Estimates from a network trained on simulations (not simulated directly)

According to ML-DFT-r2SCAN, Ir in Pt at 600 K has a Gibbs free energy of grain boundary segregation of 0.05 eV.
According to ML-r2SCAN, from the Fermi surface, lanthanum cobalt germanide (La3CoGe3) in No. 12 has a directionally averaged Drude plasma energy of 1.34 eV.
At the ML-DFT-r2SCAN level, the FeAl/AlGaN2(000-1) interface shows an interface energy of 0.87 J m⁻².
According to an ML model of a dielectric-dependent hybrid+SOC, β-AlIn0.25Ga0.75O3/β-AlGaO3 on β-Al0.5Ga1.5O3(−201) (remark: this method failed a lab check) has a valence band offset E_v(β-AlIn0.25Ga0.75O3) − E_v(β-AlGaO3) of 0.20 eV.
At the ML-r2SCAN with HSE06 band edges level, an O_S center in arsenopyrite (iron arsenic sulfide) (in the growth environment that most promotes this defect) (remark: further charges may be stable) shows a formation energy for E_F in the middle of the band gap of 2.12 eV.
According to ML-DFT-r2SCAN, Na2Mn9Al9In7Pt in No. 15 has a compression modulus of 64 GPa.
At the ML-r2SCAN+rVV10 level, non-crystalline Nb59H41 (at.%, 2.018 g/cm3) (remark: a learned potential made the glass) shows a formation energy relative to the pure elements of -0.09 eV per atom.
At the ML-r2SCAN+rVV10 level, amorphous As55Te45 (remark: a learned potential made the glass) shows a formation energy relative to the pure elements of 0.13 eV per atom.
According to ML-r2SCAN+rVV10, MnGe2Br6 in C2/m has a predicted energy band gap of 2.51 eV.
According to ML-r2SCAN+rVV10 with HSE06 band edges, a Ni(111)/Li2O(111) stack has a Schottky barrier height for electrons of 5.03 eV.
At the ML-r2SCAN+rVV10 level, non-crystalline Ti0.61Ta0.39O2.03N0.11 (remark: a learned potential made the glass) shows a ρ of 5.78 g cm⁻³.
At the ML-r2SCAN with HSE06 band edges level, a S_F center in Ba2Y(CO3)2F3 in No. 60 (remark: further charges may be stable) shows a (+/0) donor level above the valence band of 2.43 eV.
According to an ML model of a dielectric-dependent hybrid+SOC, PbSnO3/KTaO3 on GdScO3(001) (remark: this method failed a lab check) has a conduction band offset E_c(KTaO3) − E_c(PbSnO3) of -0.02 eV.
At the ML-DFT-HSE06 level, GaHCl2 in No. 15 shows an electronic contribution to the dielectric constant of 2.75.
According to ML-r2SCAN on a learned potential's paths, vacancy-mediated Zn self-diffusion in Zn3La(CN2)2F5 in No. 8 (ion charge: 2, path: the easiest) has a migration energy ΔE_m of 0.58 eV.
According to an ML model of a learned potential, non-crystalline (SiO2)0.684(Ta2O5)0.296(Y2O3)0.02 has a ρ of 4.42 g cm⁻³.
According to ML-r2SCAN+rVV10 with HSE06 band edges, hexagonal Pd2Si(11-21)/tetragonal Bi2O2Se(112) (remark: this method failed a lab check) has a Schottky barrier height for electrons of -0.42 eV.
According to ML-DFT-HSE06, Ca3CdSe4 in P-43m has a predicted energy band gap of 3.15 eV.
According to ML-r2SCAN+rVV10, the (100) surface plane of calcium bismuth oxide (Ca5Bi3O) in No. 140 has an E_vac − E_F of 2.72 eV.
According to ML-r2SCAN+rVV10, non-crystalline Ge39Sb31Se30 (at.%) (remark: a learned potential made the glass) has a ρ of 5.33 g cm⁻³.
At the ML-DFT-r2SCAN level, Nb3Ir on AlN(0001) shows an interface energy of 2.45 J m⁻².
At the ML-DFT-HSE06 level, the (021) surface plane of Sc2O3 (scandium oxide) in No. 60 (from the bulk band edges) shows a valence band maximum below the vacuum level of 7.39 eV.
According to ML-HSE06+SOC, the Si0.09375Ge0.90625–GaN heterointerface, (001) orientation, at the in-plane lattice constant of Si0.75Ge0.25 (remark: this method failed a lab check) has a valence band offset E_v(Si0.09375Ge0.90625) − E_v(GaN) of 1.37 eV.
According to ML-DFT-r2SCAN, MgRh2Ga5 intermetallic in No. 71 has a predicted energy band gap of 0.00 eV.
According to ML-HSE06+SOC, the Ga–In0.375Ga0.625P heterointerface, (001) orientation, at the in-plane lattice constant of GaAs (remark: this method failed a lab check) has a valence band offset E_v(Ga) − E_v(In0.375Ga0.625P) of 0.49 eV.
According to ML-DFT-r2SCAN, Ba2LaIn3 intermetallic in No. 65 has a predicted energy band gap of 0.00 eV.
At the ML-r2SCAN+rVV10 level, the Mg(0001)/single-layer α-In2Se3 (octahedral In down) junction shows an unrelaxed interfacial cleavage energy of 3.43 J m⁻².
At the ML-r2SCAN+rVV10, without spin-orbit coupling, averaged at 300 K, over all directions level, Cs2Ge2Se5 in No. 215 shows a mean hole effective mass m_h* of 4.4 mₑ.
According to ML-DFT-HSE06, non-crystalline (In2O3)0.406(SiO2)0.438(La2O3)0.156 (remark: a learned potential made the glass) has a predicted band gap E_g including band-tail states of 4.33 eV.
According to ML-r2SCAN+rVV10 with HSE06 band edges, a N_S center in Ba2P2S6 (barium hexathiohypodiphosphate) in No. 14 (in the growth environment that most promotes this defect) (remark: further charges may be stable) has a formation energy for E_F in the middle of the band gap of 1.65 eV.
According to ML-DFT-r2SCAN, a crystalline Ta3Zn electrode on a-HfO2 (remark: a learned potential made the glass) has a work of separation with slabs frozen at the interface geometry of 3.26 J m⁻².
According to ML-DFT-r2SCAN, ThS2 (thorium disulfide) in No. 62 has a compression modulus of 93 GPa.